Estimates, from a fitted model

Columns: ML-estimated energy gap [eV]; ML-estimated bulk modulus [GPa]; ML-estimated heat conductivity [W/(cm K)]; ML-estimated shear modulus G [GPa]
SrHf0.21Ti0.79O3 is 3.28, 163, 0.0477, 104
BaLi4(BO3)2 is 6.37, 58, 0.0213, 31.9
CaErFe2As3 is 0.12, 72, 0.0192, 36.8
Co3B50C8 is 2.24, 211, 0.289, 179
C5.6V1.4H3BrFNO3 is 2.17, 17.8, 0.0231, 11.0
CsBaTa0.1V0.9S4 (Pnma) is 2.03, 21.3, 0.0078, 9.8
ZrMo1.5W0.5O8 is 3.27, 68, 0.0313, 31.0
Sn0.85Mn0.15Te is 0.30, 37.4, 0.0132, 20.3
NaAlS2 is 4.34, 34.1, 0.0318, 15.2
F is 6.13, 4.01, 0.0233, 3.52
Ba2Ni0.1Zn0.9CrO6 is 1.67, 99, 0.0187, 41.4
In0.9Ga0.1N is 1.12, 135, 0.323, 61
H2TiN2 is 2.61, 48.5, 0.094, 35.0
GaSb0.7As0.3 is 0.68, 62, 0.112, 37.3
KSrSeO3F is 4.94, 37.2, 0.0121, 19.2
InSnSe3 is 1.34, 33.9, 0.0091, 15.0